Surrogate-model predictions

wurtzite AlN, substitutional Li on the Al site next to one Cr atom in an interstitial position by ML-HSE06 (remark: shallow levels aren't counted) => 0/-1 level below the conduction band minimum 2.18 eV
wurtzite GaN, Si_N substitutional defect immediately neighbouring a single Al atom replacing Ga by estimated HSE06 (remark: shallow levels aren't counted) => E_C − ε(+1/0) 2.03 eV
monoclinic ZrO2, W_Zr-Zn_Zr complex by ML-HSE06 (remark: shallow levels aren't counted) => CBM-referenced depth of ε(+1/0) 4.37 eV
diamond cubic Si [Fd-3m], Se_Si substitution next to a Fe atom at an interstitial site by ML-predicted HSE06 (remark: shallow levels aren't counted) => energy of the +1/0 transition below the conduction band bottom 0.38 eV
HfZrO4 [Pc], Sb at a Zr site next to Ta on the Hf site, an ordered alloy by surrogate HSE06 (remark: shallow levels aren't counted) => depth of the -2/-4 level below the CBM 0.33 eV
germanium, V_Ge-C_i complex by ML-estimated HSE06 (remark: shallow levels aren't counted) => E_C − ε(0/-1) 0.43 eV
cubic diamond (C), Si on the C site paired with a Li interstitial by surrogate HSE06 (remark: shallow levels aren't counted) => depth of the +1/0 level below the CBM 0.98 eV
β-Ga₂O₃, complex of an interstitial F atom and an interstitial vanadium atom by ML-predicted hybrid DFT (HSE06) (remark: shallow levels aren't counted) => transition level below conduction band (+2/+1) 1.85 eV